Ba8ZnSn2 (space group #12) by ML-r²SCAN -> G 9.1 GPa
SrCaTaTlTe4 (space group #10) by ML-r²SCAN -> G 21.3 GPa
Ac3LaS6 (space group #62) by ML-r²SCAN -> G 29.3 GPa
Rb6Sr3Tl2Au2S8 (space group R-3m) by ML-r²SCAN -> G 14.1 GPa